{"formula": "CaLaAu2Te2", "sg": "P6_3/mmc", "xc": "ML-r2SCAN+rVV10", "ρλ along the most favorable axis [×10⁻¹⁶ Ω m²]": 28.0}
{"formula": "Sr2Zn3Pt", "sg": "Cm", "xc": "ML-DFT-r2SCAN", "ρλ along the most favorable axis [×10⁻¹⁶ Ω m²]": 14.1}
{"formula": "Y2TaCo2", "sg": "C2/c", "xc": "ML-DFT-r2SCAN", "ρλ along the most favorable axis [×10⁻¹⁶ Ω m²]": 17.4}
{"formula": "Sc4GeRh5", "sg": "P4/m", "xc": "ML-DFT-r2SCAN", "ρλ along the most favorable axis [×10⁻¹⁶ Ω m²]": 14.0}
{"formula": "ScTaN", "sg": "Pmmn", "xc": "ML-DFT-r2SCAN", "ρλ along the most favorable axis [×10⁻¹⁶ Ω m²]": 10.0}
{"formula": "SrSc3Al5", "sg": "Cmcm", "xc": "ML-DFT-r2SCAN", "ρλ along the most favorable axis [×10⁻¹⁶ Ω m²]": 16.3}
{"formula": "Mn4ZnSnC2", "sg": "P-6m2", "xc": "ML-DFT-r2SCAN", "ρλ along the most favorable axis [×10⁻¹⁶ Ω m²]": 20.8}
{"formula": "Sr4InSi25Sb8P", "sg": "P4mm", "xc": "ML-DFT-r2SCAN", "ρλ along the most favorable axis [×10⁻¹⁶ Ω m²]": 29.8}
{"formula": "Ca3Ga11P3Rh9", "sg": "R-3", "xc": "ML-r2SCAN+rVV10", "ρλ along the most favorable axis [×10⁻¹⁶ Ω m²]": 24.0}
{"formula": "Sr4Pt3Au", "sg": "P4/mmm", "xc": "ML-DFT-r2SCAN", "ρλ along the most favorable axis [×10⁻¹⁶ Ω m²]": 24.0}
{"formula": "LaHf3PO5F", "sg": "I4mm", "xc": "ML-DFT-r2SCAN", "ρλ along the most favorable axis [×10⁻¹⁶ Ω m²]": 26.0}
{"formula": "Y3ZnSi39Ru12", "sg": "C2/m", "xc": "ML-DFT-r2SCAN", "ρλ along the most favorable axis [×10⁻¹⁶ Ω m²]": 35.3}
{"formula": "Yb2Pa2Mn5Rh4", "sg": "P-3m1", "xc": "ML-DFT-r2SCAN", "ρλ along the most favorable axis [×10⁻¹⁶ Ω m²]": 25.4}
{"formula": "Y6Sc2AlAg4Rh4", "sg": "P1", "xc": "ML-DFT-r2SCAN", "ρλ along the most favorable axis [×10⁻¹⁶ Ω m²]": 18.5}
{"formula": "pentavanadium octasulfide (V5S8)", "sg": "C2/m", "xc": "ML-r2SCAN+rVV10", "ρλ along the most favorable axis [×10⁻¹⁶ Ω m²]": 111}
{"formula": "Sc2Ag4Zn3", "sg": "C2/m", "xc": "ML-DFT-r2SCAN", "ρλ along the most favorable axis [×10⁻¹⁶ Ω m²]": 13.1}